Neural-network predictions for real and hypothetical materials (not first-principles results).

a-Si0.9B0.1O0.98N0.65 by ML-r²SCAN (remark: a learned potential made the glass) => static dielectric constant 5.36